Surrogate-model predictions

cubic AlAs (110)/tetragonal Th2N2Te (101) stack by surrogate r2SCAN+rVV10 -> work of interfacial separation 0.7 J/m2
monoclinic Nb2Se (001)/orthorhombic Ag2SiO3 (001) stack by surrogate r2SCAN+rVV10 (remark: this method failed a lab check: work of separation) -> work of interfacial separation 1.43 J/m2
marcasite-type CuSe2 (010)/hexagonal Mn5Ge3 (10-10) stack by surrogate r2SCAN+rVV10 -> work of interfacial separation 1.74 J/m2
Cmcm CaTi2O4(001) on I4/mmm In(101) by surrogate r2SCAN+rVV10 -> work of interfacial separation 1.27 J/m2
rhombohedral GeSb2Te4 (0001)/rock-salt KI (100) stack by surrogate r2SCAN+rVV10 -> work of interfacial separation 0.21 J/m2
CoAl (110)/WB (112) stack by surrogate r2SCAN+rVV10 (remark: this method has passed no lab check, and failed one on pairs that react) -> work of separation (WoS) 3.95 J/m2
orthorhombic NiSi (011)/rock-salt LaBi (100) stack by surrogate r2SCAN+rVV10 -> work of interfacial separation 1.53 J/m2
P6/mmm VB2(10-12) on P41212 Ti5Si4(101) by surrogate r2SCAN+rVV10 -> work of interfacial separation 4.06 J/m2
Fm-3m LaSb(100) on Fm-3m CaF2(111) by surrogate r2SCAN+rVV10 (remark: this method failed a lab check: work of separation) -> work of interfacial separation 0.45 J/m2
Au(111) on YTaO4(−111) (M′-fergusonite structure) by surrogate r2SCAN+rVV10 (remark: this method failed a lab check: a work of adhesion's change between two substrates) -> work of separation (WoS) 0.58 J/m2
trigonal Sc2C (0001)/triclinic Ca2V2O7 (001) stack by surrogate r2SCAN+rVV10 (remark: this method failed a lab check: work of separation) -> work of interfacial separation 2.73 J/m2
hexagonal AlB2 (10-11)/hexagonal Dy (0001) stack by surrogate r2SCAN+rVV10 -> work of interfacial separation 3.35 J/m2
I4/mmm ZrH2(112) on Fm-3m TbTe(100) by surrogate r2SCAN+rVV10 -> work of interfacial separation 1.31 J/m2
Tl (0001)/rutile-structured SiO2 (110) stack by surrogate r2SCAN+rVV10 (remark: this method failed a lab check: a work of adhesion's change between two substrates) -> work of separation (WoS) 0.63 J/m2
zircon-type TbVO4 (110)/hexagonal ZnO (10-10) stack by surrogate r2SCAN+rVV10 -> work of interfacial separation 1.01 J/m2
tetragonal FePt (001)/tetragonal AgTcO4 (112) stack by surrogate r2SCAN+rVV10 (remark: this method failed a lab check: work of separation) -> work of interfacial separation 2.28 J/m2
tetragonal WSi2 (001)/monoclinic HfO2 (11-1) stack by surrogate r2SCAN+rVV10 (remark: this method failed a lab check: work of separation) -> work of interfacial separation 1.75 J/m2
Fddd Sc2S3(001) on Pn-3m Cu2O(110) by surrogate r2SCAN+rVV10 -> work of interfacial separation 1.61 J/m2
hexagonal Mg (0001)/tetragonal MoSi2 (001) stack by surrogate r2SCAN+rVV10 -> work of interfacial separation 2.03 J/m2
α-Ga (100)/δ-ZnCl2 (100) stack by surrogate r2SCAN+rVV10 (remark: this method failed a lab check: work of separation) -> work of interfacial separation 0.62 J/m2
cubic CoCr2O4 (100)/orthorhombic SiSe2 (010) stack by surrogate r2SCAN+rVV10 -> work of interfacial separation 0.47 J/m2
I4/mcm Ta2Si(211) on C2/m HgCdO2(11-1) by surrogate r2SCAN+rVV10 (remark: this method failed a lab check: work of separation) -> work of interfacial separation 2.93 J/m2
Cu3Au-type PaIr3 (111)/hexagonal WC (10-11) stack by surrogate r2SCAN+rVV10 -> work of interfacial separation 4.36 J/m2
hexagonal K3As (0001)/rhombohedral NaNO3 (0001) stack by surrogate r2SCAN+rVV10 -> work of interfacial separation 0.51 J/m2
bcc Nb (110)/hexagonal LaSeF (0001) stack by surrogate r2SCAN+rVV10 (remark: this method failed a lab check: work of separation) -> work of interfacial separation 0.99 J/m2
cubic LaZn (100)/monoclinic NbTe2 (20-1) stack by surrogate r2SCAN+rVV10 -> work of interfacial separation 1.88 J/m2
bcc Cr (110)/orthorhombic ZrPtGe (001) stack by surrogate r2SCAN+rVV10 -> work of interfacial separation 4.01 J/m2
P-3m1 PtSe2(0001) on I4/mmm NbPd3(112) by surrogate r2SCAN+rVV10 -> work of interfacial separation 1.64 J/m2
B2 TiRe (100)/α-V3S (110) stack by surrogate r2SCAN+rVV10 -> work of interfacial separation 6.3 J/m2
P63/mmc MoS2(0001) on 4H SiC(0001)B by surrogate r2SCAN+rVV10 -> work of interfacial separation 0.71 J/m2
cubic YPd3 (111)/fcc Pt (110) stack by surrogate r2SCAN+rVV10 -> work of interfacial separation 3.71 J/m2
antiperovskite K3AuO (110)/tetragonal K2PdCl4 (100) stack by surrogate r2SCAN+rVV10 -> work of interfacial separation 0.62 J/m2